{"compound": "CrOF3", "space_group": "P41", "system": "at 300 K", "method": "ML-r2SCAN+U", "isotopically pure lattice thermal conductivity [W/(m K)]": 1.49}